Neural-network predictions for known or invented materials (not calculations):

| crystal | space group | method | highest phonon frequency [cm-1] |
|---|---|---|---|
| Cs3Sb | Fm-3m | ML-r2SCAN+rVV10 | 123 |
| Na4ScTaO6 | C2 | ML-r²SCAN | 703 |
| monoclinic Sm₂Ge₂O₇ | C2/c, #15 | ML-r²SCAN | 910 |
| orthorhombic magnesium strontium tin oxide (MgSrSnO₄) | Imma, #74 | ML-r²SCAN | 691 |
| orthorhombic K₂Cr(CO₃)₂ | Fdd2, #43 | ML-r²SCAN | 1580 |
| rhombohedral molybdenum fluoride (MoF₃) | R3̄c, #167 | ML-r²SCAN | 629 |
| hexagonal manganese nickel phosphide (MnNiP) | P6̄2m, #189 | ML-r²SCAN | 409 |
| Sr3As2S6 | R3c | ML-r2SCAN+rVV10 | 383 |
| cubic intermetallic AgAuSn | F4̄3m, #216 | ML-r²SCAN | 141 |
| triclinic Ag₂MnP₂O₇ | P1̄, #2 | ML-r2SCAN+U | 1181 |
| orthorhombic neodymium silver gallium selenide (Nd₂AgGaSe₅) | Cmc2₁, #36 | ML-r2SCAN+rVV10 | 273 |
| rhombohedral CsZn₂(BO₃)Cl₂ | R32, #155 | ML-r²SCAN | 1304 |
| rhombohedral CaNi₂AsPO₈ | R3̄, #148 | ML-r2SCAN+U | 1083 |
| orthorhombic intermetallic Pd₃Ru | Pnma, #62 | ML-r²SCAN | 232 |
| BaSr2RhO6 | Cc | ML-r²SCAN | 699 |
| monoclinic Sb₃O₄Cl | P2/c, #13 | ML-r²SCAN | 752 |
| orthorhombic ZnAsO₄ | Pnma, #62 | ML-r²SCAN | 953 |
| orthorhombic cesium samarium beryllium selenide (CsSmBeSe₃) | Cmcm, #63 | ML-r2SCAN+rVV10 | 526 |
| tetragonal lanthanum nickel oxide (La₂NiO₄) | P4₂/ncm, #138 | ML-r2SCAN+U | 688 |
| cubic copper titanium telluride (Cu₄TiTe₄) | P4̄3m, #215 | ML-r2SCAN+rVV10 | 292 |
| ZrSn4Sb3Se7 | P-3m1 | ML-r2SCAN+rVV10 | 218 |
| monoclinic HfC₂N₆H₁₂F₆ | C2/m, #12 | ML-r2SCAN+rVV10 | 3768 |
| rhombohedral ordered K₀.₅Rb₁.₅Po | R3m, #160 | ML-r2SCAN+rVV10 | 124 |
| rhombohedral intermetallic Y₂Zr₂Zn₁₇Pd₁₇ | R3m, #160 | ML-r²SCAN | 244 |